* Ag1 Cs1 K2 Sc3 Te5 [P4/nmm, No. 129]: ML-DFT-r2SCAN incompressibility 27.0 GPa
* AlP4Se4I [Cmce]: ML-r2SCAN+rVV10 incompressibility 13.9 GPa
* La1 Nb1 O4 [P$\bar{1}$, No. 2]: ML-r2SCAN+rVV10 incompressibility 119 GPa
* FeTh4Rh4 [P63/mcm]: ML-DFT-r2SCAN incompressibility 117 GPa